Estimates for ideal, clean interfaces

Calculations on I-42d CdSiAs2(101) on P42/mnm TiO2(110) with surrogate r2SCAN+rVV10 yield a work per unit area to separate the interface into two free surfaces of 0.39 J m⁻².
With surrogate r2SCAN+rVV10, we obtain for Mo(110) (Im-3m)/TaON(100) (P21/c) (remark: this method failed a lab check: work of separation) a work per unit area to separate the interface into two free surfaces of 2.51 J m⁻².
With surrogate r2SCAN+rVV10, we obtain for PdSe2(001) (Pbca)/Sb2Se3(100) (Pnma) a work per unit area to separate the interface into two free surfaces of 0.29 J m⁻².
Calculations on Ru(10-11) (P63/mmc)/TbMg(110) (Pm-3m) with surrogate r2SCAN+rVV10 yield a work per unit area to separate the interface into two free surfaces of 3.92 J m⁻².
Calculations on ThN(111) (Fm-3m)/NdMg2(111) (Fd-3m) with surrogate r2SCAN+rVV10 yield a work per unit area to separate the interface into two free surfaces of 2.71 J m⁻².
With surrogate r2SCAN+rVV10, we obtain for CuS(0001) (P63/mmc)/TiNb3O6(10-11) (R-3) (remark: this method failed a lab check: work of separation) a work per unit area to separate the interface into two free surfaces of 0.94 J m⁻².
Calculations on Pnma NiSi(111) on Im-3m Cr(100) with surrogate r2SCAN+rVV10 yield a work per unit area to separate the interface into two free surfaces of 3.85 J m⁻².
With surrogate r2SCAN+rVV10, we obtain for NbC(100) (Fm-3m)/CuAu3(100) (Pm-3m) a work per unit area to separate the interface into two free surfaces of 2.26 J m⁻².
Calculations on Cu2ZnSnSe4(100) (I-4)/SiSe2(110) (Ibam) with surrogate r2SCAN+rVV10 yield a work per unit area to separate the interface into two free surfaces of 0.23 J m⁻².
With surrogate r2SCAN+rVV10, we obtain for AlTi4N3(0001) (P63/mmc)/V3Ge(100) (Pm-3n) a work per unit area to separate the interface into two free surfaces of 4.5 J m⁻².
Calculations on NbGa3(112) (I4/mmm)/ScB2(11-20) (P6/mmm) with surrogate r2SCAN+rVV10 yield a work per unit area to separate the interface into two free surfaces of 3.41 J m⁻².
With surrogate r2SCAN+rVV10, we obtain for V2O5(001) (P21/m)/RbLaS2(0001) (R-3m) a work per unit area to separate the interface into two free surfaces of 0.49 J m⁻².
Calculations on TaN(10-10) (P-6m2)/TaRuSb(100) (F-43m) with surrogate r2SCAN+rVV10 (remark: this method failed a lab check: work of separation) yield a work per unit area to separate the interface into two free surfaces of 1.66 J m⁻².
Calculations on TaB(010) (Cmcm)/Cr3Si(111) (Pm-3n) with surrogate r2SCAN+rVV10 yield a work per unit area to separate the interface into two free surfaces of 5.93 J m⁻².
Calculations on WC(10-11) (P-6m2)/TaB(111) (Cmcm) with surrogate r2SCAN+rVV10 yield a work per unit area to separate the interface into two free surfaces of 5.7 J m⁻².
Calculations on MnAl(001) (P4/mmm)/MgH2(100) (P42/mnm) with surrogate r2SCAN+rVV10 (remark: this method failed a lab check: work of separation) yield a work per unit area to separate the interface into two free surfaces of 1.48 J m⁻².
With surrogate r2SCAN+rVV10, we obtain for ThRh3(100) (Pm-3m)/Co(111) (Fm-3m) a work per unit area to separate the interface into two free surfaces of 4.15 J m⁻².
With surrogate r2SCAN+rVV10, we obtain for Ce(111) on Ta-ended TaN(10−11) (tungsten carbide structure) (remark: this method has passed no lab check, and failed one on pairs that react) a reversible work per unit area to separate the interface into two free surfaces of 3.35 J m⁻².
Calculations on TaIr3(100) (Pm-3m)/Cr2AlC(0001) (P63/mmc) with surrogate r2SCAN+rVV10 yield a work per unit area to separate the interface into two free surfaces of 5.89 J m⁻².
Calculations on CuAu(101) bonded to BiOCl(001) (matlockite type) with surrogate r2SCAN+rVV10 (remark: this method failed a lab check: a work of adhesion's change between two substrates) yield a reversible work per unit area to separate the interface into two free surfaces of 0.43 J m⁻².
With surrogate r2SCAN+rVV10, we obtain for AgBr(100) (Fm-3m)/SmSF(001) (P4/nmm) a work per unit area to separate the interface into two free surfaces of 0.85 J m⁻².
With surrogate r2SCAN+rVV10, we obtain for Cu3NbS4(100) (P-43m)/Bi2GeO5(100) (Cmc21) a work per unit area to separate the interface into two free surfaces of 0.63 J m⁻².
With surrogate r2SCAN+rVV10, we obtain for Fm-3m TmN(100) on P42/mnm SnO2(110) a work per unit area to separate the interface into two free surfaces of 1.29 J m⁻².
Calculations on Hf5Te4(110) (I4/m)/PbCl2(001) (Pnma) with surrogate r2SCAN+rVV10 (remark: this method failed a lab check: work of separation) yield a work per unit area to separate the interface into two free surfaces of 0.59 J m⁻².
With surrogate r2SCAN+rVV10, we obtain for YSi2(001) (I41/amd)/Rh2P(111) (Fm-3m) a work per unit area to separate the interface into two free surfaces of 2.87 J m⁻².
Calculations on NbP(101) (I41md)/BN(0001) (P63/mmc) with surrogate r2SCAN+rVV10 (remark: this method failed a lab check: work of separation) yield a work per unit area to separate the interface into two free surfaces of 0.33 J m⁻².
With surrogate r2SCAN+rVV10, we obtain for P42/mnm GeO2(100) on R-3m RbLuSe2(10-14) a work per unit area to separate the interface into two free surfaces of 0.61 J m⁻².
Calculations on Re(0001) on InTaO4(010) (wolframite structure) with surrogate r2SCAN+rVV10 (remark: this method failed a lab check: a work of adhesion's change between two substrates) yield a reversible work per unit area to separate the interface into two free surfaces of 1.89 J m⁻².
Calculations on V3Sb(110) (Pm-3n)/SrCN2(01-12) (R-3m) with surrogate r2SCAN+rVV10 (remark: this method failed a lab check: work of separation) yield a work per unit area to separate the interface into two free surfaces of 1.85 J m⁻².
With surrogate r2SCAN+rVV10, we obtain for Gd2Ti2O7(110) (Fd-3m)/BaGeF6(11-20) (R-3m) a work per unit area to separate the interface into two free surfaces of 0.78 J m⁻².
With surrogate r2SCAN+rVV10, we obtain for I4/mcm CoSn2(100) on P-3m1 SnS2(0001) (remark: this method failed a lab check: work of separation) a work per unit area to separate the interface into two free surfaces of 0.44 J m⁻².
With surrogate r2SCAN+rVV10, we obtain for Sb2Te(0001) (P-3m1)/YGe(111) (Cmcm) a work per unit area to separate the interface into two free surfaces of 0.83 J m⁻².